* FeO in Cmcm, no. 63, O_i migration, path: the easiest: ML-r2SCAN on a learned potential's paths migration barrier E_m 0.62 eV